# Estimates from a network trained on simulations for known or invented materials (not first-principles results)

ML-r2SCAN+rVV10 with HSE06 band edges run on SiGe (110) [F-43m]/scandium oxide (110) [Ia-3] heterointerface, lattice match 2 finished: valence offset (film less substrate) = 4.05 eV
ML-r2SCAN+rVV10 with HSE06 band edges run on AgLaOS (001) [P4/nmm]/lead selenide (100) [Fm-3m] heterointerface finished: valence offset (film less substrate) = -0.36 eV
ML-r2SCAN+rVV10 with HSE06 band edges run on Ca4P2O (101) [I4/mmm]/ScAlN2 (110) [Pmc21] [wurtzite (10-10)] heterointerface finished: valence offset (film less substrate) = 1.57 eV
ML-r2SCAN+rVV10 with HSE06 band edges run on Na3OCl (100) [Pm-3m]/strontium zirconate (010) [Pnma] heterointerface finished: valence offset (film less substrate) = 0.10 eV
ML-r2SCAN+rVV10 with HSE06 band edges run on magnesium oxide (100) [Fm-3m]/silicon carbide (110) [F-43m] heterointerface finished: valence offset (film less substrate) = -2.23 eV
ML-r2SCAN+rVV10 with HSE06 band edges run on P4/nmm LaOBr(001) on P21/c Ca3WO6(001) finished: valence offset (film less substrate) = -0.88 eV
ML-r2SCAN+rVV10 with HSE06 band edges run on BaMg2As2 (0001) [P-3m1]/calcium bromide (010) [Pnnm] heterointerface finished: valence offset (film less substrate) = 3.05 eV
ML-r2SCAN+rVV10 with HSE06 band edges run on I41/amd ZrSiO4(100) on Amm2 KNbO3(010) finished: valence offset (film less substrate) = -0.31 eV
ML-r2SCAN+rVV10 with HSE06 band edges run on Fm-3m LuN(100) on Pm-3m SrTiO3(110) finished: valence offset (film less substrate) = 2.76 eV
ML-r2SCAN+rVV10 with HSE06 band edges run on Ba2ZrO4 (001) [I4/mmm]/CaPtO3 (110) [Cmcm] heterointerface finished: valence offset (film less substrate) = -0.33 eV
ML-r2SCAN+rVV10 with HSE06 band edges run on magnesium germanide (110) [Fm-3m]/zinc pyrovanadate (021) [C2/m] heterointerface finished: valence offset (film less substrate) = 3.14 eV
ML-r2SCAN+rVV10 with HSE06 band edges run on copper scandium oxide (11-22) [P63/mmc]/lanthanum zirconate (110) [Fd-3m] heterointerface finished: valence offset (film less substrate) = 2.07 eV
ML-r2SCAN+rVV10 with HSE06 band edges run on Fm-3m CsH(100) on F-43m GaN(100) finished: valence offset (film less substrate) = -0.94 eV
ML-r2SCAN+rVV10 with HSE06 band edges run on Te4O9 (0001) [R-3]/Ca2PI (0001) [R-3m] heterointerface finished: valence offset (film less substrate) = -2.14 eV
ML-r2SCAN+rVV10 with HSE06 band edges run on yttrium fluoride (101) [Pnma]/lanthanum rhodate (100) [Pnma] heterointerface, lattice match 2 finished: valence offset (film less substrate) = -4.70 eV
ML-r2SCAN+rVV10 with HSE06 band edges run on Fm-3m Xe(100) on F-43m InP(111)B finished: valence offset (film less substrate) = -3.26 eV
ML-r2SCAN+rVV10 with HSE06 band edges run on Pnma SrH2(100) on R-3c LaAlO3(01-12) finished: valence offset (film less substrate) = 0.74 eV
ML-r2SCAN+rVV10 with HSE06 band edges run on zirconium triselenide (001) [P21/m]/magnesium chloride (0001) [P-3m1] heterointerface finished: valence offset (film less substrate) = 3.27 eV
ML-r2SCAN+rVV10 with HSE06 band edges run on silica (101) [I-42d]/bismuth dioxide (001) [C2/c] heterointerface finished: valence offset (film less substrate) = -1.32 eV
ML-r2SCAN+rVV10 with HSE06 band edges run on xenon (111) [Fm-3m]/lithium antimonide (110) [Fm-3m] heterointerface finished: valence offset (film less substrate) = -4.56 eV
ML-r2SCAN+rVV10 with HSE06 band edges run on P-3m1 SnS2(0001) on Cmcm Sr2Ta2O7(010) finished: valence offset (film less substrate) = -0.11 eV
ML-r2SCAN+rVV10 with HSE06 band edges run on aluminum phosphide (110) [F-43m]/yttrium orthoaluminate (100) [Pnma] heterointerface finished: valence offset (film less substrate) = 3.33 eV
ML-r2SCAN+rVV10 with HSE06 band edges run on lanthanum oxysulfide (01-11) [P-3m1]/alumina (01-12) [R-3c] heterointerface finished: valence offset (film less substrate) = 1.41 eV
ML-r2SCAN+rVV10 with HSE06 band edges run on bismuth oxytelluride (103) [I4/mmm]/GST124 (0001) [R-3m] heterointerface finished: valence offset (film less substrate) = 0.02 eV